Estimated by a model fitted to DFT

Q: What does ML-estimated DFT-HSE06 give for Zr migration by the interstitial mechanism in GaN in P63mc (wurtzite, charge +2)?
A: The migration barrier is 1.69 eV.

Q: What does surrogate DFT-HSE06 give for helium interstitial migration in 4H-SiC in #186 (charge state +2)?
A: The migration barrier is 2.18 eV.